ML-r2SCAN+rVV10 shifted to the HSE06 gap predicts that CuH36C27BrNO3 [No. 3] has a refractive index n (λ = 589 nm) of 1.7.
ML-r2SCAN shifted to the HSE06 gap predicts that Nd2MnZnAs2O2 [P-4m2] has a refractive index n (λ = 589 nm) of 3.4.
ML-r2SCAN shifted to the HSE06 gap gives SrCaHfAs4O14 [P-3] a refractive index n (λ = 589 nm) of 1.7.
ML-r2SCAN shifted to the HSE06 gap predicts that Y3ScF6 [Fmmm] has a refractive index n (λ = 589 nm) of 2.8.
ML-r2SCAN shifted to the HSE06 gap gives AgBiOS [P4/nmm] a refractive index n (λ = 589 nm) of 3.4.
ML-r2SCAN+U shifted to the HSE06 gap predicts that PrCoO3 [Pnma] has a refractive index n (λ = 589 nm) of 2.6.
ML-r2SCAN+rVV10 shifted to the HSE06 gap predicts that Ge23H18Pd6O26 [P-1] has a refractive index n (λ = 589 nm) of 2.4.
ML-r2SCAN+rVV10 shifted to the HSE06 gap predicts that Cd20H32CoP6O12 [No. 2] has a refractive index n (λ = 589 nm) of 2.3.
ML-r2SCAN+rVV10 shifted to the HSE06 gap gives TlCuRbCl6 [No. 5] a refractive index n (λ = 589 nm) of 1.8.
ML-r2SCAN+U shifted to the HSE06 gap gives Na2CaFeV2O8 [No. 12] a refractive index n (λ = 589 nm) of 2.1.
ML-r2SCAN+rVV10 shifted to the HSE06 gap predicts that Cs2BeSnSe4 [No. 121] has a refractive index n (λ = 589 nm) of 2.4.
ML-r2SCAN shifted to the HSE06 gap predicts that WSeS [No. 6] has a refractive index n (λ = 589 nm) of 4.0.
ML-r2SCAN+rVV10 shifted to the HSE06 gap gives AsIn2Se4 [No. 126] a refractive index n (λ = 589 nm) of 3.7.
ML-r2SCAN+rVV10 shifted to the HSE06 gap gives Cd5Sn3Pb2Se5 [P21/m] a refractive index n (λ = 589 nm) of 4.4.
ML-r2SCAN+rVV10 shifted to the HSE06 gap gives C4N4Si [No. 19] a refractive index n (λ = 589 nm) of 1.7.
ML-r2SCAN+rVV10 shifted to the HSE06 gap predicts that Bi2Sb2Te3Se3 [R3m] has a refractive index n (λ = 589 nm) of 6.2.